Predictions of a model fitted to DFT:

We ran ML-r²SCAN on Cr4CoIr3 (space group I4/mmm, tetragonal) and found that its elastic stiffness constant C33 is 298 GPa.

When Zr2As (space group P4/nmm, tetragonal) is calculated with ML-r2SCAN+rVV10, the elastic stiffness constant C33 is 233 GPa.